However they are worded, all statements below give machine-learned estimates of the named method's results, not calculations or measurements. Some random noise has been added.

Within the ML-estimated r2SCAN approximation, the solute segregation energy (energy with the dopant at its preferred interface site less that with it in the semiconductor) for P substituting for Si at the plane of contact between a-Ti0.8B0.2O1.63N0.18 and SiGe(100) (remark: an idealized interface; a learned potential made the glass) takes the value -0.8 eV.
Entry for Ge occupying one Si site at the Si(100) face beneath a layer of LaZn4 (remark: an idealized interface): ML-estimated r2SCAN segregation energy per atom (most stable interface position minus a position inside the semiconductor) = -0.3 eV.
The entry for a P–Ta defect pair (P_Te–Taᵢ) in CdTe records the ML-estimated HSE06 binding energy (positive if they attract) (between neutral defects) as about 2.3 eV.
With exchange and correlation described by ML-estimated HSE06, the pair binding strength (energy by which the neutral pair lies below its separate neutral constituents) for a single F atom replacing S immediately neighbouring the Ge_W substitutional defect in 1L-WS2 is 2.8 eV.
The value we adopt for the ML-estimated r2SCAN interface segregation energy (lowest-energy interface site minus semiconductor bulk site) of a single Zr interstitial at the junction of HfGe (FeB type) and Si(110) (remark: an idealized interface) is -3.4 eV.
If you need the relaxed interfacial work of separation for the CoAl(110)/TiO2(101) (rutile structure) junction incorporating 0.44 ML of O (remark: this method failed a lab check: a work of adhesion's change between two substrates), ML-estimated r2SCAN+rVV10 gives about 1.45 J/m2.
Based on ML-estimated HSE06, the interstitial trapping energy (energy before capture minus energy after, neutral charge states throughout) for the Al_i defect trapped by a vacancy whose nearest neighbours include four In in diamond cubic Si (Fd-3m) is estimated at 1.7 eV.
Modelling a vacancy with two As and two Zn on neighbouring lattice sites in diamond cubic Si (Fd-3m) (remark: all defects neutral) with ML-estimated HSE06, one finds that the cumulative binding energy is 7.44 eV.
Modelling a complex of a Na atom occupying a Sr lattice site and a Pt atom occupying a Ti lattice site (Na_{Sr}–Pt_{Ti}) in tetragonal SrTiO3 (#140) with ML-estimated HSE06, one finds that the E_bind (positive if bound) for neutral pair from neutral constituents is 0.7 eV.
The ML-estimated r2SCAN data give the interface segregation energy for an interstitial Mo atom at an interface site in the Re (hcp)/Si(111) stack (remark: an idealized interface) as -2.3 eV.
With the ML-estimated HSE06 functional, the binding energy E$_{b}$ (positive if bound) for neutral defects for a Ti vacancy defect neighboring the Zr interstitial in rutile O$_{2}$Ti (No. 136) works out to about 9.1 eV.
Result for an interface between Sr5Ge3 (relaxed from COD 8101451) and Ge(110) containing an extra S atom between lattice sites (remark: an idealized interface), ML-estimated r2SCAN level, interface segregation energy (lowest-energy interface site minus semiconductor bulk site): about -3.8 eV.
Estimated binding energy E_b for neutral pair from neutral constituents (isolated defects minus complex) for a Cu interstitial neighboring Si substituting for O in Cu2O (copper oxide) (Pn-3m) (ML-estimated HSE06): 1.8 eV.
